Estimated by a model fitted to DFT

With ML-predicted HSE, we obtain for a vacancy of N next to a vacancy of O in Si2N2O in Cmc21 a binding energy of the complex for (V_{N}–V_{O})^{-2} from V_{N}^{-1} + V_{O}^{-1} (energy cost of separating the pair) of 0.77 eV. Calculations on the V_{Ge}–Sn_{Ge} complex in tetragonal germania with ML-estimated HSE (remark: shallow levels aren't counted) yield a double acceptor level (−1/−2) below Ec of 1.93 eV. With ML-predicted HSE, we obtain for Ga on Ge's site next to Zn on Ge's site in diamond-cubic Ge in Fd-3m a binding energy of the complex for neutral defects (energy cost of separating the pair) of -0.11 eV. With ML-predicted HSE, we obtain for the O_{i}–C_{Ga} complex in gallium nitride (remark: shallow levels aren't counted) a transition level (+1/−1) above Ev of 2.1 eV. With ML-estimated HSE, we obtain for the Sn_{Ga}–N_{O} complex in monoclinic gallium(III) oxide (remark: shallow levels aren't counted) a transition level (+5/+2) above Ev of 0.55 eV. With ML-predicted HSE, we obtain for a vacancy of Zn next to interstitial Be in wurtzite ZnO in P63mc a binding energy of the complex for EF = Ev + Eg/2 (energy cost of separating the pair) of 4.15 eV. With ML-estimated HSE, we obtain for the Re_{Si}–O_{N} complex in beta-silicon nitride a binding energy of the complex for (O_{N}–Re_{Si})^{+3} from O_{N}^{+1} + Re_{Si}^{+2} (energy cost of separating the pair) of -1.59 eV. Calculations on Be migration by the interstitial mechanism in AlAs in F-43m (zinc-blende, charge +2) with ML-estimated r²SCAN yield a migration barrier of 0.58 eV. With ML-HSE, we obtain for the F_{i}–Ba_{Zr} complex in monoclinic zirconium dioxide a binding energy of the complex for (Ba_{Zr}–F_{i})^{0} from Ba_{Zr}^{0} + F_{i}^{0} (energy cost of separating the pair) of 1.53 eV. Calculations on the Mn_{i}–Li_{i} complex in theta-aluminum oxide with ML-estimated HSE (remark: shallow levels aren't counted) yield a triple donor level (+3/+2) above Ev of 2.24 eV. Calculations on Ag on Si's site next to Ga on Si's site in diamond cubic Si in Fd-3m with ML-HSE yield a binding energy of the complex for (Ag_{Si}–Ga_{Si})^{-1} from Ag_{Si}^{0} + Ga_{Si}^{-1} (energy cost of separating the pair) of 0.67 eV. With ML-estimated r²SCAN, we obtain for vacancy-mediated vanadium diffusion on the C sublattice in 4H-silicon carbide in P63mc, No. 186 (-1 charge state) a migration barrier of 4.47 eV. With ML-estimated HSE, we obtain for a vacancy of In next to a vacancy of In in bixbyite In2O3 in Ia-3 (remark: shallow levels aren't counted) a transition level (−1/−3) above Ev of 2.29 eV. With ML-HSE, we obtain for the I_{O}–Fe_{Hf} complex in baddeleyite-type hafnia (remark: shallow levels aren't counted) a triple donor level (+3/+2) above Ev of 0.8 eV. Calculations on P on La's site next to interstitial Cu in rhombohedral LaAlO3 in R-3c with estimated HSE yield a binding energy of the complex for (P_{La}–Cu_{i})^{-2} from P_{La}^{-3} + Cu_{i}^{+1} (energy cost of separating the pair) of 2.54 eV. Calculations on O on Si's site next to interstitial K in alpha-quartz SiO2 in P3221 with ML-HSE yield a binding energy of the complex for p-type limit, EF = Ev (energy cost of separating the pair) of -0.44 eV.